Calculated results with some random noise added

monoclinic HfO2, Al_Hf-Cu_i pair by approximate HSE06 → position of the +1/0 level above the VBM 2.95 eV
β-Ga2O3, vacant oxygen site next to a V_O vacancy by approximate HSE06 (remark: v_O–v_O(+4) has rearranged away from the named sites) → E(+4/+2) − E_VBM 1.62 eV
wurtzite GaN, C on the N sublattice and B at a site normally held by Ga side by side by approximate HSE06 (remark: B_Ga–C_N(+3) has rearranged away from the named sites; the host may rearrange around C_N(+3)) → binding energy (positive if they attract) (B_Ga(0) + C_N(+3) → B_Ga–C_N(+3)) 2.87 eV
α-Al2O3 [R-3c], C in place of one Al atom by approximate HSE06 (remark: the host may rearrange around C_Al(-3)) → position of the -1/-3 level above the VBM 6.56 eV
Hf0.5Zr0.5O2 in hafnia's polar orthorhombic form, with Hf and Zr in alternate (001) planes, nearest-neighbor pair of scandium on the hafnium site and magnesium at a hafnium site by approximate HSE06 (remark: the host may rearrange around Mg_Hf–Sc_Hf(+2); the host may rearrange around Mg_Hf–Sc_Hf(+1)) → transition level above valence band (+2/+1) 0.96 eV
monoclinic ZrO2 [P21/c], Ga in place of one Zr atom beside an Al atom occupying a Zr site by approximate HSE06 (remark: the host may rearrange around Al_Zr–Ga_Zr(+2); the host may rearrange around Al_Zr–Ga_Zr(+1)) → +2/+1 charge-state transition energy above the VBM 0.34 eV
4H-SiC, nearest-neighbor pair of a V_Si vacancy and P at a Si site by approximate HSE06 (remark: P_Si–v_Si can rearrange into a lower defect; v_Si can rearrange into a lower defect) → complex binding energy, P_Si(+1) + v_Si(-2) → P_Si–v_Si(-1) 1.58 eV
wurtzite AlN, Ga-on-Al substitution immediately neighbouring the Ga_Al substitutional defect by approximate HSE06 → neutral binding energy 0.18 eV
bixbyite Y2O3, 1NN complex of Si on the Y sublattice with substitutional Ca on the Y site by approximate HSE06 → binding energy for Ca_Y(-1) + Si_Y(+1) → Ca_Y–Si_Y(0) 0.3 eV